Neural-network predictions for materials that may not exist:

With ML-r2SCAN with HSE06's shift, we obtain for non-crystalline Sn$_{0.2}$As$_{0.45}$Sb$_{0.04}$Se$_{0.31}$ (remark: a learned potential made the glass; this method failed a lab check) an estimated Tauc gap energy E$_T$ of 0.57 eV. With ML-r2SCAN with HSE06's shift, we obtain for non-crystalline Ge$_{0.89}$S$_{0.11}$ (remark: a learned potential made the glass; this method failed a lab check) an estimated Tauc gap energy E$_T$ of 0.39 eV. With ML-r2SCAN with HSE06's shift, we obtain for non-crystalline AlSiBO$_x$N$_y$ (Al:Si:B = 84:11:5, O:N = 56:44) (remark: a learned potential made the glass; this method failed a lab check) an estimated Tauc gap energy E$_T$ of 4.60 eV. Calculations on amorphous Cu51La49 oxynitride with 11% N with ML-r2SCAN with HSE06's shift (remark: a learned potential made the glass; this method failed a lab check) yield an estimated Tauc gap energy E$_T$ of 3.32 eV. Calculations on amorphous Si53Al33Y14 oxynitride with 30% N with ML-r2SCAN with HSE06's shift (remark: a learned potential made the glass; this method failed a lab check) yield an estimated Tauc gap energy E$_T$ of 5.11 eV. With ML-r2SCAN with HSE06's shift, we obtain for non-crystalline Zr$_{0.96}$Ta$_{0.04}$O$_{2.02}$ (remark: a learned potential made the glass; this method failed a lab check) an estimated Tauc gap energy E$_T$ of 4.99 eV. Calculations on amorphous Si48Al34Sr18 oxide with ML-r2SCAN with HSE06's shift (remark: a learned potential made the glass; this method failed a lab check) yield an estimated Tauc gap energy E$_T$ of 6.35 eV. With ML-r2SCAN with HSE06's shift, we obtain for non-crystalline Ge$_{0.06}$Se$_{0.94}$ (remark: a learned potential made the glass; this method failed a lab check) an estimated Tauc gap energy E$_T$ of 1.53 eV. With ML-r2SCAN with HSE06's shift, we obtain for non-crystalline Hf$_{0.68}$Ti$_{0.23}$Zr$_{0.09}$O$_2$ (remark: a learned potential made the glass; this method failed a lab check) an estimated Tauc gap energy E$_T$ of 4.34 eV. Calculations on non-crystalline Si$_{0.74}$Na$_{0.16}$Nb$_{0.1}$O$_{1.81}$ with ML-r2SCAN with HSE06's shift (remark: a learned potential made the glass; this method failed a lab check) yield an estimated Tauc gap energy E$_T$ of 4.89 eV. Calculations on non-crystalline Sn$_{0.32}$Te$_{0.47}$Se$_{0.21}$ with ML-r2SCAN with HSE06's shift (remark: a learned potential made the glass; this method failed a lab check) yield an estimated Tauc gap energy E$_T$ of 0.43 eV. With ML-r2SCAN with HSE06's shift, we obtain for non-crystalline Hf$_{0.81}$Te$_{0.19}$O$_2$ (remark: a learned potential made the glass; this method failed a lab check) an estimated Tauc gap energy E$_T$ of 4.28 eV. With ML-r2SCAN with HSE06's shift, we obtain for non-crystalline P$_{0.61}$Al$_{0.33}$Y$_{0.06}$O$_{2.11}$ (remark: a learned potential made the glass; this method failed a lab check) an estimated Tauc gap energy E$_T$ of 7.26 eV. With ML-r2SCAN with HSE06's shift, we obtain for non-crystalline Ge$_{0.37}$Se$_{0.53}$S$_{0.1}$ (remark: a learned potential made the glass; this method failed a lab check) an estimated Tauc gap energy E$_T$ of 1.45 eV. With ML-r2SCAN with HSE06's shift, we obtain for non-crystalline SiCaO$_x$N$_y$ (Si:Ca = 59:41, O:N = 50:50) (remark: a learned potential made the glass; this method failed a lab check) an estimated Tauc gap energy E$_T$ of 4.82 eV. With ML-r2SCAN with HSE06's shift, we obtain for amorphous Si77Zr23 oxide (remark: a learned potential made the glass; this method failed a lab check) an estimated Tauc gap energy E$_T$ of 5.98 eV.